Machine-learning estimates, not calculations

An extra, interstitial nickel atom beside magnesium at a hafnium site in HfO2 (space group Pca21) was studied in surrogate HSE06 (remark: shallow levels aren't counted), where its transition level above valence band (+3/+2) equals 0.51 eV.